Crystal  Symmetry  Functional  Lowest plasma frequency [eV]
La2TiAl4Ir2Au3  Cm, monoclinic  ML-DFT (r2SCAN)  1.97
Sc2RhGeSi  C2/m  ML-DFT (r2SCAN)  2.09
Nb2VPt6  P-3m1  ML-DFT (r2SCAN)  2.13
CoRuB2  Pmn21, orthorhombic  ML-DFT (r2SCAN)  2.63
ZrTa3W17Se43  P-6m2, hexagonal  ML-r2SCAN+rVV10  0.24
Ba2Ag3W  Pmm2  ML-DFT (r2SCAN)  1.95
Ta2WMo2Si3  Ibam, orthorhombic  ML-DFT (r2SCAN)  2.50
ordered YMg0.5Zn2.5  Cmcm, orthorhombic  ML-DFT (r2SCAN)  2.55
Nb2WS6  C2/m  ML-r2SCAN+rVV10  0.84
Co4Si7  R-3m  ML-DFT (r2SCAN)  4.07
Tb5Se2  C2/c, monoclinic  ML-DFT (r2SCAN)  1.47
SrMg4Ru2  P42/mnm, tetragonal  ML-DFT (r2SCAN)  2.78
HfZr2Nb3Ir18  P-3m1, trigonal  ML-DFT (r2SCAN)  4.40
BiSn3S6  P21/m, monoclinic  ML-r2SCAN+rVV10  0.61
Sc2CuGa3  Cm  ML-DFT (r2SCAN)  3.34
La9Ti4Be34Co21Rh6  R-3m, rhombohedral  ML-DFT (r2SCAN)  1.50